All results below come from a machine-learned surrogate that estimates what the named method would give; none is a calculation or measurement. Some random noise has been added.

Note on the bismuth-on-Si substitution placed at the VGe2 (CrSi2 type)-on-SiGe (110) interface (remark: an idealized interface): bulk-to-interface segregation energy with estimated DFT-r2SCAN is -1.34 eV.
The segregation energy (negative when the best interface site is more stable than a site inside the semiconductor) for a single fluorine interstitial at the buried interface of ScB12 (relaxed from COD 1511397)-covered Si (100) (remark: an idealized interface), according to estimated DFT-r2SCAN, is -1.77 eV.
Here the interfacial dopant segregation energy for the V5Si3/SiGe (100) interface with one nickel atom in an interstitial position (remark: an idealized interface) is given by estimated DFT-r2SCAN as about -2.3 eV.
For a substitutional antimony atom at the Si (110) face beneath a layer of YCu5 (remark: an idealized interface), the dopant segregation energy (best interface site relative to the semiconductor interior, negative if the interface is preferred) at the estimated DFT-r2SCAN level of theory is -0.8 eV.
The table lists the estimated DFT-r2SCAN interface segregation energy (lowest-energy interface site minus semiconductor bulk site) for the Ca/SiGe (100) interface with gallium at a site normally held by Si (remark: an idealized interface) as -0.8 eV.
For an extra scandium atom between lattice sites located at the Si (100)/Pb boundary (remark: an idealized interface), the estimated DFT-r2SCAN segregation energy per dopant atom is -2.3 eV.
Estimated DFT-r2SCAN puts the interfacial dopant segregation energy for the Zn_Ge substitutional defect placed at the VSi2 (CrSi2 type)-on-Ge (100) interface (remark: an idealized interface) at -0.8 eV.
The segregation energy per atom (most stable interface position minus a position inside the semiconductor) for an extra lithium atom between lattice sites in the interfacial region of amorphous Ho2Si2O7/Si (100) (remark: an idealized interface; a learned potential made the glass), according to estimated DFT-r2SCAN, is -2.77 eV.
Estimated DFT-r2SCAN predicts the best-site segregation energy (interface minus semiconductor interior) for a substitutional zinc atom sitting between the Y2In film and the SiGe (100) surface (remark: an idealized interface) to be -1.76 eV.
Estimated interfacial segregation energy for arsenic at a site normally held by Si at the interface of NbCrN on Si (100) (remark: an idealized interface) (estimated DFT-r2SCAN): -1.0 eV.
The minimum segregation energy (interface minus semiconductor interior, at the most favourable site) that estimated DFT-r2SCAN assigns to a substitutional carbon atom at an interface site in the TiNi2Ga (relaxed from COD 1522461)/Si (100) stack (remark: an idealized interface) is -0.81 eV.
In this work, the interface segregation energy (lowest-energy interface site minus semiconductor bulk site) for the vanadium interstitial placed at the Lu (hcp)-on-Si (111) interface (remark: an idealized interface) at the estimated DFT-r2SCAN level is about -3.1 eV.
For the Mn_i defect in the interfacial region of IrO2/Si (111) (remark: an idealized interface), the solute segregation energy (energy with the dopant at its preferred interface site less that with it in the semiconductor) expected from estimated DFT-r2SCAN is about -2.21 eV.
Estimated DFT-r2SCAN predicts the interface segregation energy (lowest-energy interface site minus semiconductor bulk site) for bismuth at a site normally held by Si at the HfGe/Si (110) interface (remark: an idealized interface) to be -1.17 eV.
For a system consisting of an extra sodium atom between lattice sites at the boundary between Si (110) and a film of HfRu (remark: an idealized interface), the estimated DFT-r2SCAN energy of segregation (dopant at the optimal interface site minus dopant in the semiconductor) is -1.24 eV.
At the estimated DFT-r2SCAN level, the dopant segregation energy for lithium at an interstitial site at the plane of contact between Nb3Rh and Si (100) (remark: an idealized interface) is about -0.9 eV.
The estimated DFT-r2SCAN data give the best-site segregation energy for interstitial aluminum at the plane of contact between Ta2Si and Si (100) (remark: an idealized interface) as about -2.38 eV.
